Read every value below as a machine-learned estimate of what the stated method would give, not as a calculation or measurement. Some random noise has been added.

Estimated HSE06 | a complex of one vacancy and two Mg on adjoining lattice sites in Si (silicon) after capturing an interstitial O atom | neutral-interstitial binding energy | about 2.3 eV
For Mo on Ge's site next to O on Ge's site in diamond-cubic Ge (Fd-3m), estimated HSE06 gives the binding energy (positive if they attract) (between neutral defects) as 2.1 eV.
The predicted binding energy of the complex (positive if bound) for neutral pair from neutral constituents for a nearest-neighbor Te_Ge–Be_Ge pair in α-Ge, using estimated HSE06, is about 2.27 eV.
The estimated HSE06 data give the vacancy-dopant cluster binding energy (amount by which the neutral cluster lies below all its isolated neutral parts) for a complex of one vacancy and one Be and one Zn on adjoining lattice sites in Si as about 3.38 eV.
For the binding energy (positive if they attract) (between neutral defects) of an interstitial Ta atom complexed with an interstitial Ta atom in zinc-blende SiGe (alloy in an ordered configuration), estimated HSE06 yields 0.7 eV.
The binding energy (positive if they attract) (between neutral defects) that estimated HSE06 assigns to interstitial vanadium neighboring substitutional Cu in germanium is about 2.56 eV.
